Machine-learning estimates, not calculations

## monoclinic HfO2 (P21/c), P on Hf's site next to P on Hf's site
ML-hybrid DFT (HSE06) results
pairing energy ((P_Hf–P_Hf)[2+] from P_Hf[+] + P_Hf[+], positive if bound): 0.73 eV

## 4H-silicon carbide, (v_C–Fe_C) defect complex
surrogate hybrid DFT (HSE06) results
pairing energy ((Fe_C–v_C)[0] from Fe_C[0] + v_C[0], positive if bound): 2.52 eV